## Ca₂AsI (0001) [R-3m] on a SnZrO₃ (100) [P4mm] substrate
ML-r2SCAN+rVV10 with HSE06 band edges results
valence offset (film less substrate): -0.12 eV

## Zn2SiO4 in Pm
ML-DFT (r2SCAN) results
shear modulus: 36.1 GPa

## Na2O in P-3, (01-11) surface
ML-DFT (r2SCAN) results
surface energy: 0.41 J/m2

## calcium zinc chromium oxide (Ca₃Zn₃Cr₂O₁₂) in Fmm2
ML-hybrid DFT (HSE06) results
electronic permittivity: 4.09

## HfIr₃ in contact with CdS (10-10)
ML-r2SCAN with HSE06 band edges results
remark: this method failed a lab check
electron barrier: 0.13 eV

## SrSnO₃/Ca₀.₅Sr₀.₅ZrO₃ interface on BiScO₃(001)
an ML model of a dielectric-dependent hybrid + spin-orbit coupling results
remark: this method failed a lab check
electron barrier from the first layer into the second: 1.79 eV

## amorphous Sb74Si26 oxide
ML-hybrid DFT (HSE06) results
remark: a learned potential made the glass
predicted gap with tail states: 3.80 eV

## monolayer ZrS2 on Mo(111)
ML-r2SCAN+rVV10 results
unrelaxed work of separation: 2.56 J/m²